Surrogate-model predictions

Fm-3m SrF₂(110) covered by I-42d MgGeP₂(100) by ML-predicted r2SCAN+rVV10 -> interfacial work of separation 0.24 J m⁻²
I-42m Cu2ZnSiTe4(001) on I-42d MgSiAs2(001) by ML-predicted r2SCAN+rVV10 -> interfacial work of separation 0.79 J m⁻²
Bi(0001)/N-terminated Ti₃AlN(001) interface by ML-predicted r2SCAN+rVV10 (remark: this method has passed no lab check, and failed one on pairs that react) -> interfacial work of separation 1.45 J m⁻²
6H SiC(10-10) covered by P4₂/ncm AuI(001) by ML-predicted r2SCAN+rVV10 -> interfacial work of separation 0.84 J m⁻²